# Output of a DFT surrogate for possibly hypothetical materials (not calculations)

The Bi_{Sn} defect in SnCdAg₂OS₃ in Cm, #8 was studied in ML-r2SCAN+rVV10 with HSE06 band edges (remark: further charges may be stable), where its (0/1-) CTL above the VBM equals 0.8 eV.
Within ML-hybrid DFT (HSE06), the V_{Cu} defect in orthorhombic ZnCu₂SiSe₄ (remark: further charges may be stable) is found to have a (0/1-) CTL above the VBM of 0.1 eV.